To the reader: each result here is what a machine-learned model estimates the named functional would give, not a calculation or measurement. Some random noise has been added.

With ML-predicted r2SCAN+rVV10, the relaxed separation energy per unit area for an interface holding 10.4 atoms/nm² of magnesium between Nb (110) and YB-ended aluminium diboride-type YB2 (11-21) (remark: this method has passed no lab check, and failed one on pairs that react) is about 2.4 J/m2.
System: the Ga (010)-on-ζ-Fe2N-type W2C (111) interface carrying phosphorus at 1.14 monolayer coverage (remark: not checked against measurements); functional: ML-predicted DFT-r2SCAN; work of adhesion (energy per area to part the interface into relaxed surfaces, leaving the impurity where the energy is lower): 1.01 J/m2.
Property: relaxed film-substrate work of separation; system: an overlayer of Na (110) on Al2O3 (0001) (corundum type) with oxygen impurities at 1.0e15 cm⁻² at the buried interface (remark: this method failed a lab check: a work of adhesion's change between two substrates); ML-predicted r2SCAN+rVV10 value: about 1.7 J/m2.
Estimated work of separation (relaxed separated slabs minus the joined interface, per unit area, with the impurity on its preferred side) for the Sb (0001)/TaN-ended TaN (11-21) (ε-TaN type) interface with oxygen at a dose of 1.0e15 cm^-2 (remark: this method has passed no lab check, and failed one on pairs that react) (ML-predicted r2SCAN+rVV10): about 0.6 J/m2.
Note that the ML-predicted r2SCAN+rVV10 impurity-modified work of separation for an overlayer of Cu3Au (111) on rutile-type IrO2 (110) with 7.5 oxygen atoms per square nanometre at the buried interface (remark: this method has passed no lab check, and failed one on pairs that react) is 2.11 J/m2.
The relaxed work of separation obtained with ML-predicted r2SCAN+rVV10 for lithium niobate-type LiTaO3 (11-20) covered first with manganese impurities at 1.4e15 cm⁻² and then with TiN (001) (remark: this method failed a lab check: a work of adhesion's change between two substrates) is about 2.27 J/m2.
The ML-predicted r2SCAN+rVV10 result for the impurity-modified work of separation of Mg (0001) bonded to rock salt-type NbC (001) with manganese impurities at 1.4e15 cm⁻² in between (remark: this method has passed no lab check, and failed one on pairs that react) is 3.04 J/m2.
The ML-predicted r2SCAN+rVV10 value of the separation energy per unit area (after relaxation, impurity kept on the side that minimizes the energy) for the Be (0001)/rhombohedral MoB2-type MoB2 (10-14) boundary decorated with oxygen at a coverage of 0.19 ML (remark: this method has passed no lab check, and failed one on pairs that react) is about 2.5 J/m2.
The relaxed work of adhesion obtained with ML-predicted DFT-r2SCAN for an interface holding carbon at a dose of 1.2e15 cm^-2 between Re (0001) and monoclinic tungsten trioxide-type WO3 (010) (remark: not checked against measurements) is 0.32 J/m2.
The relaxed work of separation obtained with ML-predicted DFT-r2SCAN for a film of Co (0001) on ZrO2 (001) (baddeleyite type) with 3.7e14 atoms/cm² of chlorine at the interface (remark: not checked against measurements) is about 0.5 J/m2.
The work of separation for Pb (001)/TiO2-ended cubic perovskite-type SrTiO3 (001) with 13.2 atoms of hydrogen per square nanometre between film and substrate (remark: not checked against measurements), according to ML-predicted DFT-r2SCAN, is 0.00 J/m2.
We report the ML-predicted DFT-r2SCAN work of separation (relaxed, with the impurity staying on whichever surface gives the lower energy) for the Ta (110)/δ-MoN-type MoN (10-10) junction incorporating 7.8 atoms of magnesium per square nanometre (remark: not checked against measurements) as 2.0 J/m2.
